ML estimates for materials that may not exist (not simulated directly):

Q: What does ML-r2SCAN+rVV10 with HSE06 band edges give for CoSi₂ (111)/1L-GeS (remark: this method failed a lab check)?
A: The φBn is 1.3 eV.

Task: estimate the ML-r2SCAN+rVV10 with HSE06 band edges result for Os (101̄0)/1L-GaTe (remark: this method failed a lab check).
Answer: φBn 0.9 eV

Task: estimate the ML-r2SCAN+rVV10 with HSE06 band edges result for TiN (100)/1L-GaSe (remark: this method failed a lab check).
Answer: φBn 0.3 eV

Task: estimate the ML-r2SCAN+rVV10 with HSE06 band edges result for monolayer ZrNCl on TiS2 (remark: this method failed a lab check).
Answer: φBn 1.4 eV

Task: estimate the ML-r2SCAN+rVV10 with HSE06 band edges result for As (011̄2)/1L-GaTe (remark: this method failed a lab check).
Answer: φBn 0.8 eV

Q: What does ML-r2SCAN+rVV10 with HSE06 band edges give for monolayer BiOBr on Rh(110) (remark: this method failed a lab check)?
A: The φBn is -0.4 eV.

Task: estimate the ML-r2SCAN+rVV10 with HSE06 band edges result for monolayer PbI2 on VTe2 (remark: this method failed a lab check).
Answer: φBn 0.6 eV

Task: estimate the ML-r2SCAN+rVV10 with HSE06 band edges result for VTe₂/1L-BiOCl (remark: this method failed a lab check).
Answer: φBn 0.2 eV

Task: estimate the ML-r2SCAN+rVV10 with HSE06 band edges result for monolayer PtSe2 on Cd(10-10) (remark: this method failed a lab check).
Answer: φBn 0.7 eV

Task: estimate the ML-r2SCAN+rVV10 with HSE06 band edges result for Zn (0001)/1L-Sb₂Te₃ (remark: this method failed a lab check).
Answer: φBn -0.2 eV

Q: What does ML-r2SCAN+rVV10 with HSE06 band edges give for NbS₂/1L-PbI₂ (remark: this method failed a lab check)?
A: The φBn is 1.9 eV.

Q: What does ML-r2SCAN+rVV10 with HSE06 band edges give for monolayer GeS on Pt(100) (remark: this method failed a lab check)?
A: The φBn is 1.0 eV.

Q: What does ML-r2SCAN+rVV10 with HSE06 band edges give for graphite/1L-MoS₂ (remark: this method failed a lab check)?
A: The φBn is 0.4 eV.

Task: estimate the ML-r2SCAN+rVV10 with HSE06 band edges result for monolayer α-In2Se3 (tetrahedral In down) on TaS2 (remark: this method failed a lab check).
Answer: φBn 1.4 eV

Q: What does ML-r2SCAN+rVV10 with HSE06 band edges give for monolayer PbI2 on Cd(0001) (remark: this method failed a lab check)?
A: The φBn is -0.3 eV.

Task: estimate the ML-r2SCAN+rVV10 with HSE06 band edges result for monolayer PtS2 on VN(100) (remark: this method failed a lab check).
Answer: φBn 0.7 eV